Zr3In/F-terminated diamond(110) stack | ML-r2SCAN with HSE06 band edges (remark: this method failed a lab check) | electron Schottky barrier 0.75 eV
TaPt2/InAlP2(110) stack | ML-r2SCAN meta-GGA | interfacial energy 0.86 J m-2
O8 P1 Sb1 Ti2 (Cmmm, No. 65) | ML-r2SCAN+U | effective hole mass 1.53 m0
amorphous YBaBiOx (Y:Ba:Bi = 69:25:6) | ML-r2SCAN meta-GGA (remark: a learned potential made the glass) | low-frequency dielectric constant 17.8
Hf1 In6 La1 (P4/mmm, No. 123) | ML-r2SCAN meta-GGA | intraband plasma frequency 4.97 eV
diamond-structured C(001)–W(110) interface | ML-r2SCAN+rVV10 with HSE06 band edges | electron Schottky barrier 4.23 eV
cubic CrN(100) grown on tetragonal La2Pd2O5(110) | ML-r2SCAN+rVV10 (remark: this method failed a lab check) | W_sep 1.35 J m-2
As2 Pb1 Te4 (C2/c, No. 15), (101) facet | ML-r2SCAN+rVV10 | valence band maximum below the vacuum level 5.00 eV
YMgNiCu (F-43m) | ML-r2SCAN meta-GGA | compression modulus 84 GPa
C4 Th1 (P1, No. 1) | ML-GGA-PBEsol | resistivity ρ at 300 K 32.8 micro-ohm cm
Ag3 Ca2 F7 (Cmc2_1, No. 36), interstitial F | ML-r2SCAN with HSE06 band edges (remark: further charges may be stable) | donor level (+1/0) above Ev 0.71 eV
RbTmO2 (R-3m), Si on O's site | ML-HSE06 hybrid DFT (remark: further charges may be stable; 4f levels left out) | acceptor level (0/−1) above Ev 3.67 eV